Machine-learning estimates, not calculations

* hexagonal WC(11-20) on top of orthorhombic Ti6Ge5(110): surrogate r²SCAN+rVV10 W_sep 4.4 J/m²